Machine-learning estimates.

Formula  Symmetry  Functional  Shear modulus [GPa]
GaO₅PaSr  C2/c  ML-r²SCAN  39.4